Neural-network predictions for known or invented materials (not first-principles results)

* orthorhombic NiPd3As2 (Ibam): ML-r2SCAN smallest eigenvalue of the unscreened plasma frequency tensor 3.75 eV
* BaZrSb2 (R-3m): ML-r2SCAN+rVV10 smallest eigenvalue of the unscreened plasma frequency tensor 2.00 eV
* tetragonal HfVTi6 (P4/mmm): ML-r2SCAN smallest eigenvalue of the unscreened plasma frequency tensor 2.80 eV
* Ba3MgSc2In6Co15 (Cmcm): ML-r2SCAN smallest eigenvalue of the unscreened plasma frequency tensor 1.40 eV
* orthorhombic Sr2Zn5Ga5 (Amm2): ML-r2SCAN smallest eigenvalue of the unscreened plasma frequency tensor 3.53 eV
* La2HfMg3 (P4/mmm): ML-r2SCAN smallest eigenvalue of the unscreened plasma frequency tensor 2.14 eV
* La4CoGe2P2Ir3 (P1): ML-r2SCAN smallest eigenvalue of the unscreened plasma frequency tensor 1.70 eV
* triclinic Sr3Al9Co9Pd7 (P1): ML-r2SCAN smallest eigenvalue of the unscreened plasma frequency tensor 2.07 eV
* rhombohedral Ca4Ga21Sn3Hg7Sb (R3m): ML-r2SCAN smallest eigenvalue of the unscreened plasma frequency tensor 2.53 eV
* CaFeAl (Pnma): ML-r2SCAN smallest eigenvalue of the unscreened plasma frequency tensor 1.88 eV
* hexagonal LaPdAl (P-62m): ML-r2SCAN smallest eigenvalue of the unscreened plasma frequency tensor 2.75 eV
* trigonal W2Rh5Pd5 (P-3): ML-r2SCAN smallest eigenvalue of the unscreened plasma frequency tensor 2.89 eV
* ScRh2Zn10 (Fmmm): ML-r2SCAN smallest eigenvalue of the unscreened plasma frequency tensor 4.20 eV
* orthorhombic Sr10Si24Tc3Pd2W9 (Cmcm): ML-r2SCAN smallest eigenvalue of the unscreened plasma frequency tensor 1.02 eV
* hexagonal SrCuPd (P-62m): ML-r2SCAN smallest eigenvalue of the unscreened plasma frequency tensor 3.30 eV
* monoclinic MgNiGe (P2_1/m): ML-r2SCAN smallest eigenvalue of the unscreened plasma frequency tensor 3.86 eV